Values estimated by a neural network for real and hypothetical materials:

ML-r2SCAN meta-GGA run on HfSiO4 covered by Sr3Al (remark: a learned potential made the glass) finished: rigid work of separation = 2.59 J/m^2